Approximate values from a learned model (not calculations)

ML-r²SCAN with hybrid band edges run on a-BLaO3 on top of 1L-WSe2 (remark: a learned potential made the glass; this method failed a lab check) finished: electron barrier = 2.87 eV